Machine-learning estimates, not calculations

Within estimated r2SCAN+rVV10, AlB2-type YSi2(10-10) on top of perovskite YScO3(001) (remark: this method failed a lab check: work of separation) is found to have a work of separation of 1.38 J/m².